These calculated values have been blurred a little, so none is exact.

This section concerns the In0.25Ga0.75As/GaAs(001) heterojunction with an interfacial F interstitial (1.56·10¹⁴ at./cm²), whose segregation energy (from the interior of In0.25Ga0.75As) in approximate r2SCAN is -0.06 eV.
Our approximate r2SCAN estimate of the segregation energy (from the interior of Si) for the Ge/Si(110) heterojunction with Al on an interfacial Ge or Si site (0.8·10¹⁴ at./cm²) is -0.51 eV.
The approximate r2SCAN prediction for the segregation energy (from the interior of GaN) of the AlN/GaN(0001) heterojunction with an interfacial O_N defect (2.85·10¹⁴ at./cm²) is about 0.2 eV.
We report the approximate HSE06 segregation energy (from the interior of Si0.5Ge0.5) for C_Ge or C_Si at the Si0.5Ge0.5/Si(110) interface (1.19·10¹⁴ at./cm²) (remark: the alloy is an ordered stand-in) as -0.13 eV.
The value we adopt for the approximate r2SCAN segregation energy (from the interior of Si0.5Ge0.5) of the Si0.5Ge0.5/Ge(001) heterojunction with an interfacial Ge or Si atom replaced by C (1.55·10¹⁴ at./cm²) (remark: the alloy is an ordered stand-in) is about -0.06 eV.
The approximate HSE06 value of the segregation energy (from the interior of Si0.25Ge0.75) for substitutional Bi on Ge or Si sites at the Ge/Si0.25Ge0.75(001) interface (1.59·10¹⁴ at./cm²) (remark: the alloy is an ordered stand-in) is 0.03 eV.
This section concerns the AlAs/GaAs(001) heterojunction with an interfacial Cu interstitial (1.56·10¹⁴ at./cm²), whose segregation energy (from the interior of GaAs) in approximate r2SCAN is about -0.14 eV.
In the approximate r2SCAN description of Al replacing Ga or In at the interface of In0.5Ga0.5As grown on InP(001) (0.72·10¹⁴ at./cm²), the segregation energy (from the interior of InP) is about 0.01 eV.
